Estimated by a model fitted to DFT

estimated DFT-r2SCAN gives beryllium diffusing interstitially in zinc-blende TeZn (q=+2) a migration barrier of 0.55 eV.

ML-DFT-r2SCAN gives germanium diffusing interstitially in rutile O2Sn (q=+2) a migration barrier of 0.72 eV.

estimated DFT-r2SCAN predicts that silver diffusing interstitially in diamond-cubic Ge (q=+2) has a migration barrier of 0.34 eV.